Surrogate-model predictions

monoclinic Y2Si2O7 (110) with an orthorhombic Pd3Te2 (110) overlayer / ML-r2SCAN+rVV10 (remark: this method failed a lab check: work of separation) / work of separation 0.6 J/m²
hexagonal AlB2 (10-12) with a hexagonal Ru (0001) overlayer / ML-r2SCAN+rVV10 / work of separation 3.94 J/m²
foordite SnNb2O6 (100) with a layered LiNbO2 (0001) overlayer / ML-r2SCAN+rVV10 / work of separation 1.23 J/m²
TaN (10-11) [P-6m2] with an anti-ThCr2Si2-type Gd2BiO2 (001) overlayer / ML-r2SCAN+rVV10 / work of separation 2.99 J/m²